Output of a DFT surrogate for possibly hypothetical materials:

Al0.5Ga0.5As0.4375Sb0.5625/MgSe heterojunction, (001) orientation, at the in-plane lattice constant of GaAs; ML-HSE06 + SOC (remark: this method failed a lab check); conduction band offset ΔE_c (positive if lower in Al0.5Ga0.5As0.4375Sb0.5625): 0.0 eV
ZnCdBi2O4BrCl in Pm, #6; ML-r2SCAN+rVV10; hole effective mass: 1.9 m_e
Sc3LaO6 in P212121, #19; ML-r2SCAN, quasi-harmonic to first order; r²SCAN orientation-averaged coefficient of linear thermal expansion at room temperature: 9 ppm/K
Li6CuIn12 in I4mm; ML-DFT-r2SCAN; formation enthalpy: -0.2 eV atom⁻¹